# Output of a DFT surrogate for known or invented materials (not simulated directly)

When Co2SiBr6 (P-3m1, no. 164) is calculated with ML-r²SCAN, the estimated hydrostatic deformation potential of the lowest direct gap (dE/d ln V) is 0.69 eV.

When SrMg5As4 (P-3m1) is calculated with ML-r²SCAN, the estimated hydrostatic deformation potential of the lowest direct gap (dE/d ln V) is -0.49 eV.

We ran ML-r²SCAN+rVV10 on BiBr3 (C2/m, no. 12) and found that its estimated hydrostatic deformation potential of the lowest direct gap (dE/d ln V) is 1.51 eV.

When Sr16YVO22 (P21) is calculated with ML-r²SCAN, the estimated hydrostatic deformation potential of the lowest direct gap (dE/d ln V) is 0.69 eV.

When InMnScSe3 (Cmcm, no. 63) is calculated with ML-r²SCAN+rVV10, the estimated hydrostatic deformation potential of the lowest direct gap (dE/d ln V) is 2.37 eV.

We ran ML-r²SCAN+U on Y4CoO8 (P-1) and found that its estimated hydrostatic deformation potential of the lowest direct gap (dE/d ln V) is 2.20 eV.

We ran ML-r²SCAN+rVV10 on CdSr2S3 (Imm2, no. 44) and found that its estimated hydrostatic deformation potential of the lowest direct gap (dE/d ln V) is -1.61 eV.

We ran ML-r²SCAN on CrO3 (Pc, no. 7) and found that its estimated hydrostatic deformation potential of the lowest direct gap (dE/d ln V) is 0.37 eV.

When VK3F6 (Pnnm, no. 58) is calculated with ML-r²SCAN+U, the estimated hydrostatic deformation potential of the lowest direct gap (dE/d ln V) is 0.17 eV.

We ran ML-r²SCAN+rVV10 on Pb2Bi2S5 (C2/m) and found that its estimated hydrostatic deformation potential of the lowest direct gap (dE/d ln V) is 2.67 eV.

When ZnBa3As2O9 (R-3, no. 148) is calculated with ML-r²SCAN, the estimated hydrostatic deformation potential of the lowest direct gap (dE/d ln V) is -5.02 eV.

When Bi6NiO20As4 (P2_1, no. 4) is calculated with ML-r²SCAN, the estimated hydrostatic deformation potential of the lowest direct gap (dE/d ln V) is -0.19 eV.

When C4H9N7 (P21/m) is calculated with ML-r²SCAN+rVV10, the estimated hydrostatic deformation potential of the lowest direct gap (dE/d ln V) is 1.13 eV.

We ran ML-r²SCAN+U+rVV10 on Co3SO2F9 (P-42m, no. 111) and found that its estimated hydrostatic deformation potential of the lowest direct gap (dE/d ln V) is 0.68 eV.

When BaBrF (P4/nmm, no. 129) is calculated with ML-r²SCAN+rVV10, the estimated hydrostatic deformation potential of the lowest direct gap (dE/d ln V) is 2.42 eV.

When Te18H24O2 (Pnma, no. 62) is calculated with ML-r²SCAN+rVV10, the estimated hydrostatic deformation potential of the lowest direct gap (dE/d ln V) is 1.53 eV.

We ran ML-r²SCAN+rVV10 on SmCsSe2 (R-3m, no. 166) (remark: 4f levels left out) and found that its estimated hydrostatic deformation potential of the lowest direct gap (dE/d ln V) is 1.64 eV.

We ran ML-r²SCAN+U on MnPO3 (P-1, no. 2) and found that its estimated hydrostatic deformation potential of the lowest direct gap (dE/d ln V) is -0.98 eV.

When Li3NiH5 (Cmcm) is calculated with ML-r²SCAN, the estimated hydrostatic deformation potential of the lowest direct gap (dE/d ln V) is 1.02 eV.

When Bi2Ba5O2 (C2/m, no. 12) is calculated with ML-r²SCAN+rVV10, the estimated hydrostatic deformation potential of the lowest direct gap (dE/d ln V) is -0.41 eV.

We ran ML-r²SCAN on InNaC2N2O8 (R3, no. 146) and found that its estimated hydrostatic deformation potential of the lowest direct gap (dE/d ln V) is -0.52 eV.

When BiTa2Li2P3O12 (P-1, no. 2) is calculated with ML-r²SCAN+U, the estimated hydrostatic deformation potential of the lowest direct gap (dE/d ln V) is -0.07 eV.

When ZrHf7O16 (P-42m, no. 111) is calculated with ML-r²SCAN+rVV10, the estimated hydrostatic deformation potential of the lowest direct gap (dE/d ln V) is 0.52 eV.

We ran ML-r²SCAN on SrAl2S4 (I422) and found that its estimated hydrostatic deformation potential of the lowest direct gap (dE/d ln V) is 0.34 eV.